Machine-learning estimates, not calculations

crystal, theory, work of interfacial separation [J/m2]
Pnma SrHfO3(010) on I41/amd BaCu2O2(001), estimated r²SCAN+rVV10, 2.5
Ir (110)/NiSi (001) interface, estimated r²SCAN+rVV10, 4.8
Ag2MoO4 (110)/NaCl (110) interface, estimated r²SCAN+rVV10, 0.7
PrOCl (001)/PbTe (100) interface, estimated r²SCAN+rVV10, 0.2
HfRu (111)/Ti (0001) interface, estimated r²SCAN+rVV10, 5.2
RbPrSe2 (10-11)/RbNdSe2 (10-11) interface, estimated r²SCAN+rVV10, 0.9
ScNi2 (100)/Nb3Sn (100) interface, estimated r²SCAN+rVV10, 3.8
TmAu (111)/B13C2 (0001) interface, estimated r²SCAN+rVV10, 3.3